{"compound": "Ti5OAs3", "space_group": "R-3m", "method": "ML-DFT-r2SCAN", "density [g/cm³]": 6.04}
{"compound": "monoclinic Ca-Mg-Au-Al compound CaMgAuAl", "space_group": "C2/m", "method": "ML-DFT-r2SCAN", "colour CIELAB (L*)": 80.6}